Q: What does ML-r2SCAN with hybrid band edges give for GaN with an a-InO₁.₂₉N₀.₁₄ overlayer (remark: a learned potential made the glass; this method failed a lab check)?
A: The electron barrier is -1.65 eV.

Task: estimate the ML-HSE06 result for CaO₆Si₂Zn (space group C2/c).
Answer: formation energy -2.77 eV per atom